Machine-learning estimates, not calculations

P4/mbm Ta3B2(111) on Pnma Cr3C(010)
functional: surrogate r²SCAN+rVV10
work of separation: 6.9 J/m²

orthorhombic Te$_2$SO$_7$(010) grown on cubic GaN(100)
functional: surrogate r²SCAN+rVV10
work of separation: 0.7 J/m²